Surrogate-model predictions

crystal	symmetry	system	functional	remark	result
wurtzite AlN	-	Br at a site normally held by N immediately neighbouring H at an interstitial site	ML-estimated HSE06	-	binding energy for Br_N(+2) + H_i(+1) → Br_N–H_i(+3) -0.89 eV
diamond cubic Si	-	complex of a silver atom occupying a silicon site and a carbon interstitial	estimated HSE06	shallow levels aren't counted	transition level above valence band (-1/-2) 1.14 eV
HfZrO4	Pc	Mn migration by the interstitial mechanism, ordered ferroelectric, charge +2	ML-predicted r2SCAN	-	activation energy for migration 2.43 eV
α-GaN	-	nearest-neighbour pair of Ga at an interstitial site and an extra C atom between lattice sites	estimated HSE06	-	binding energy (positive if they attract) (Fermi level at mid-gap) 1.62 eV
monoclinic ZrO2	-	La on Zr's site next to interstitial Cu	ML-HSE06	-	neutral-state association energy 4.4 eV
crystalline InGaZnO4, with Ga and Zn ordered in rows	-	interstitial Fe beside Zn substituting for Ga	ML-HSE06	-	binding energy (positive if they attract) (Zn_Ga(-1) + Fe_i(+2) → Zn_Ga–Fe_i(+1)) 1.24 eV
ZnTe	-	S interstitial with charge 0, zinc-blende	surrogate r2SCAN	-	migration barrier 0.63 eV
hexagonal La2O3	P-3m1	complex of C on the La sublattice and substitutional Ti on the La site at nearest-neighbour separation	estimated HSE06	shallow levels aren't counted	transition level above valence band (+3/+2) 0.53 eV
4H-SiC	-	extra, interstitial oxygen atom beside fluorine in place of one silicon atom	ML-predicted HSE06	-	charge-conserving binding energy for F_Si(0) + O_i(0) → F_Si–O_i(0) 3.75 eV
2H-WS2	P63/mmc	Ni at an interstitial site in the first coordination shell of Mg occupying one W site	estimated HSE06	-	pair binding energy (Mg_W(-2) + Ni_i(0) → Mg_W–Ni_i(-2)) 1.31 eV
SiO2	-	Sc_i in charge state +1, α-quartz	ML-predicted HSE06	-	migration barrier 0.49 eV
polar orthorhombic HfO2	-	interstitial Mn with charge +1	estimated HSE06	-	migration energy 2.4 eV